## orthorhombic MgF$_2$ in Pnma, substitutional lithium on the magnesium site (LiMg)
ML-DD-RSH-CAM results
remark: further charges may be stable
acceptor level (−/0) above E$_v$: 3.91 eV

## orthorhombic ordered Rb$_{0.5}$K$_{0.5}$Te in Pbam, missing rubidium atom (VRb)
ML-DD-RSH-CAM results
remark: further charges may be stable
acceptor level (−/0) above E$_v$: 0.37 eV